Surrogate-model predictions

Calculations on the complex formed by Si replacing Hf and Fe replacing Hf (SiHf–FeHf) in polar orthorhombic HfO2 (Pca2_1) with ML-HSE06 (remark: shallow levels aren't counted) yield a trap level E_t − E_v (+2/+1) of 0.69 eV.